Estimates, from a fitted model

# ML-estimated formation enthalpy per atom [eV/atom]; ML-estimated mean atomic volume [Å³]
PaSnF₇ -3.33 15.84
USn2O6 -2.59 12.99
Sn₂ThS₆ -1.07 23.8
ThInAs -0.98 26.0
USO₅ -2.40 14.90
ThK₂Cl₆ -2.44 29.3
La₃.₆U₀.₄Sb₃ -1.22 32.2
PbPu -0.51 28.5
AlPaO₄ -3.71 12.23
W₅Np₃ 0.08 19.03
ThB₁₂ -0.31 8.36
Y₄.₃U₀.₇Sb₃ -1.07 27.6
PoI₄ -0.21 43.0
Ba3U3Ni2GeO16 -2.92 14.23
PuBr₄ -1.67 32.4
PaI₄ -1.15 40.0
Pb₅UO₈ -1.78 18.14
Cu₅Th -0.15 15.30
C2Np2O2 -1.96 14.91
Co₂PaBr₉ -1.09 29.6
Th₅Ge₃ -0.77 26.9
USiS₄ -1.30 22.6
Pu0.99Yb0.01O2 -3.67 13.02